# Output of a DFT surrogate (not calculations)

With ML-BEEF-vdW, on RPBE's structures, we obtain for the Mg6PtZn5 (001) surface (space group P2/m, no. 10) an adsorption energy of CO by BEEF-vdW of -0.37 eV.

With an ML model of the study of adsorption in HSE06+D4 (starting from r2SCAN+rVV10's structures), we obtain for the (001) surface of Ba2Pd2Zn (space group C2/c) an adsorption energy of CO by HSE06+D4 of -1.39 eV.

With an ML model of the study of adsorption in HSE06+D4 (starting from r2SCAN's structures), we obtain for the Mn3Ge (001) surface (space group P42/n, no. 86) an adsorption energy of H by HSE06+D4 of -0.75 eV.

Calculations on the TiAuZn4 (0001) surface (space group P6/mmm, no. 191) with ML-RPBE yield an adsorption energy of C by RPBE of 3.37 eV.

With an ML model of the study of adsorption in HSE06+D4 (starting from r2SCAN's structures), we obtain for the Hf2Pt6H (111) surface (space group Fm-3m, no. 225) an adsorption energy of H by HSE06+D4 of -0.63 eV.

Calculations on the Sc2NbMn5B2 (211) surface (space group P4/mbm, no. 127) with an ML model of the study of adsorption in HSE06+D4 (starting from r2SCAN's structures) yield an adsorption energy of H by HSE06+D4 of -1.17 eV.

Calculations on the La3BeAlSe7 (10-10) surface (space group P63, no. 173) with an ML model of the study of adsorption in HSE06 (starting from r2SCAN's structures) yield an adsorption energy of NH3 by HSE06 of -1.03 eV.

With an ML model of the study of adsorption in HSE06+D4 (starting from r2SCAN's structures), we obtain for the famatinite-type Cu3AsSe4 (110) surface an adsorption energy of CO by HSE06+D4 of -0.66 eV.